Estimates from a network trained on simulations.

Calculations on monolayer ZrS2 on RuAl(110) with ML-r2SCAN+rVV10 yield a unrelaxed work of separation of 2.0 J/m².